Machine-learning estimates, not calculations

Compound & Space group & Case & Method & Result \\
\hline
ZnO & P63mc & Pt migration by the interstitial mechanism, wurtzite, charge +2 & surrogate r2SCAN meta-GGA & migration barrier 1.16 eV \\
Cu2O & #224 & diffusion of interstitial Pd, cuprite, q=0 & ML-predicted r2SCAN meta-GGA & migration barrier 0.6 eV \\
Si & - & (F_i + Fe_i) complex & ML-estimated HSE06 hybrid DFT & pair binding energy (F_i (q = -1) + Fe_i (q = +1) -> (F_i–Fe_i) (q = 0), energy released on pairing) 1 eV \\
InP & - & (As_P + P_In) complex & ML-predicted HSE06 hybrid DFT & pair binding energy (Fermi level at the conduction band minimum, energy released on pairing) 0.6 eV \\